Surrogate-model predictions for real and hypothetical materials (not simulated directly)

| compound | functional | remark | work of separation W_sep without relaxation [J m⁻²] |
|---|---|---|---|
| Sn3Mo/amorphous HfO2 | ML-DFT (r2SCAN) | a learned potential made the glass | 0.49 |